Surrogate-model predictions

cubic Sc2O3 [Ia-3], Li on Sc's site next to Si on Sc's site
functional: ML-HSE06
remark: shallow levels aren't counted
(2+/+) thermodynamic transition level above the valence band edge: 0.5 eV

HfO2 [Pca21], Sc on Hf's site next to Sn on Hf's site
functional: ML-HSE06
E_b (Sc_Hf[−] + Sn_Hf[0] → (Sc_Hf-Sn_Hf)[−], positive if bound): 0.05 eV

4H-SiC [P63mc], Sn on Si's site next to interstitial O
functional: ML-estimated HSE06
E_b (neutral defects, positive if bound): -0.11 eV

beta-silicon nitride, Ba_Si-Mg_Si pair
functional: surrogate HSE06
E_b (Ba_Si[2−] + Mg_Si[2−] → (Ba_Si-Mg_Si)[4−], positive if bound): -1.64 eV

corundum (aluminium oxide), Be_Al-Mg_Al pair
functional: ML-estimated HSE06
E_b (Be_Al[+] + Mg_Al[0] → (Be_Al-Mg_Al)[+], positive if bound): 0.75 eV

monoclinic zirconium oxide [P21/c, no. 14], F_O-Mn_i pair
functional: ML-predicted HSE06
E_b (F_O[+] + Mn_i[2+] → (F_O-Mn_i)[3+], positive if bound): -0.37 eV

rutile stannic oxide [P42/mnm, no. 136], interstitial Fe diffusion, q = +1
functional: ML-predicted r²SCAN
migration barrier: 0.23 eV

bixbyite indium sesquioxide [Ia-3, no. 206], V_O-F_i pair
functional: estimated HSE06
E_b (E_F at midgap, positive if bound): 1.51 eV

diamond cubic silicon [Fd-3m, no. 227], Ag_Si-Pd_Si pair
functional: ML-HSE06
E_b (E_F at midgap, positive if bound): 1.58 eV

w-aluminum nitride, As_N-Ga_Al pair
functional: ML-estimated HSE06
E_b (As_N[0] + Ga_Al[0] → (As_N-Ga_Al)[0], positive if bound): 0.14 eV

hafnon (hafnium orthosilicate), Si_Hf-Sr_Si pair
functional: surrogate HSE06
E_b (Si_Hf[0] + Sr_Si[+] → (Si_Hf-Sr_Si)[+], positive if bound): 2.15 eV

alpha-quartz germanium oxide, Al_Ge-Mg_Ge pair
functional: ML-HSE06
remark: shallow levels aren't counted
(2+/+) thermodynamic transition level above the valence band edge: 0.37 eV

HZO [Pc, no. 7], Ta_Zr-Te_O pair, atomically ordered alloy
functional: ML-HSE06
remark: shallow levels aren't counted
(−/3−) thermodynamic transition level above the valence band edge: 5.18 eV

anatase titania [I41/amd, no. 141], Na_Ti-Cu_i pair
functional: ML-predicted HSE06
remark: shallow levels aren't counted
(2+/+) thermodynamic transition level below the conduction band edge: 2.61 eV

hexagonal La2O3 [P-3m1], C on La's site next to Ti on La's site
functional: estimated HSE06
remark: shallow levels aren't counted
(4−/5−) thermodynamic transition level below the conduction band edge: 0.73 eV

alpha-gallium(III) nitride, Li_Ga-Sn_Ga pair
functional: estimated HSE06
E_b (Li_Ga[−] + Sn_Ga[+] → (Li_Ga-Sn_Ga)[0], positive if bound): 0.63 eV

wurtzite zinc(II) oxide [P63mc, no. 186], V_O-N_i pair
functional: surrogate HSE06
remark: shallow levels aren't counted
(2+/+) thermodynamic transition level above the valence band edge: 0.27 eV

zinc-blende gallium(III) arsenide, Sr_Ga-Ti_Ga pair
functional: ML-estimated HSE06
E_b (Sr_Ga[−] + Ti_Ga[0] → (Sr_Ga-Ti_Ga)[−], positive if bound): 0.11 eV

alpha-beryllia, In_Be-V_O pair
functional: ML-estimated HSE06
remark: shallow levels aren't counted
(3+/+) thermodynamic transition level above the valence band edge: 2.2 eV

cubic boron nitride, V_B-Cr_i pair
functional: ML-predicted HSE06
E_b (neutral defects, positive if bound): 8.14 eV

zinc-blende gallium(III) phosphide [F-43m, no. 216], Ti_Ga-F_i pair
functional: estimated HSE06
remark: shallow levels aren't counted
(0/−) thermodynamic transition level above the valence band edge: 1.42 eV

diamond-cubic germanium, Fe_i-O_i pair
functional: estimated HSE06
E_b (neutral defects, positive if bound): 0.4 eV

CdTe [F-43m], N migration by the interstitial mechanism, zinc-blende, charge 0
functional: ML-HSE06
migration barrier: 0.91 eV

β-gallia [C2/m, no. 12], interstitial Ni diffusion, q = +3
functional: estimated r²SCAN
migration barrier: 0.53 eV